Wherever a method is named below, the value is a machine-learned estimate of what it would give, not a calculation or measurement. Some random noise has been added.

System: a single Bi atom replacing Si at the buried interface of amorphous Ca0.8Ge0.2O1.2-covered SiGe(001) (remark: an idealized interface; a learned potential made the glass); functional: estimated r2SCAN; best-site segregation energy (interface minus semiconductor interior): about 0.2 eV.
What does estimated HSE06 give for the neutral-pair binding energy (positive when the pair is more stable than its separate neutral parts) of the H interstitial and the Ti interstitial in adjacent positions in the Si lattice? about 1.9 eV.
With the estimated HSE06 functional, the neutral binding energy (referenced to the two isolated neutral defects, positive if pairing is favoured) for Ag on the Ge sublattice directly beside an interstitial Ta atom in Ge works out to 1.91 eV.
Property: binding energy (drop in energy from two distant neutral defects to one neutral pair); system: a defect pair in SiGe, ordered as zinc blende (the real alloy is random) with Ru at a site normally held by Si next to the Cu_Ge substitutional defect; estimated HSE06 value: about 0.4 eV.
We consider Sb at a site normally held by Ge adjacent to Zr substituting for Ge in germanium, for which the estimated HSE06 neutral-pair binding energy (positive when the pair is more stable than its separate neutral parts) is about 1.6 eV.
We consider Na(110) on LaAlO3(10-10) (rhombohedral perovskite structure) with 6.4e14 atoms/cm² of S between them (remark: not checked against measurements), for which the estimated r2SCAN work of separation after relaxation is 0.5 J/m².
Turning to vanadium occupying one Al site immediately neighbouring the Br-on-N substitution in wurtzite AlN, the estimated HSE06 pair dissociation energy (energy needed to split the neutral pair into isolated neutral defects) amounts to about 1.0 eV.
Note on the Sn_Si substitutional defect at the interface between NiB and Si(110) (remark: an idealized interface): bulk-to-interface transfer energy (dopant energy at the best interface site minus that in the semiconductor) with estimated r2SCAN is -0.46 eV.
Estimated HSE06 puts the association energy (energy released on pairing, with all species neutral) for the first-neighbour pair formed by the Ti-on-Ga substitution and the Pt_i defect in zinc-blende GaP at 1.3 eV.
The work of separation (relaxed, with the impurity staying on whichever surface gives the lower energy) obtained with estimated r2SCAN for an interface holding an amount of C equivalent to 0.46 ML between Au(111) and B-ended aluminium diboride-type NbB2(0001) (remark: not checked against measurements) is about 0.1 J/m2.
